# Surrogate-model predictions for possibly hypothetical materials (not simulated directly)

According to ML-r2SCAN+rVV10, amorphous 88.3SiO₂-10.1Al₂O₃-1.7B₂O₃ (mol%) (remark: a learned potential made the glass) has a Young's modulus of 71 GPa.

At the ML-HSE06 level, rhombohedral Ba₂MnPdO₆ (space group R-3m, #166) shows an electronic permittivity of 6.52.

According to ML-r2SCAN, a V₃Si gate electrode on a-HfO₂ (remark: a learned potential made the glass; this method failed a lab check) has an effective work function of 3.83 eV.

According to ML-G0W0 with spin-orbit coupling, orthorhombic InYGe₂O₇ (space group Imma, #74) has an estimated band gap of 4.49 eV.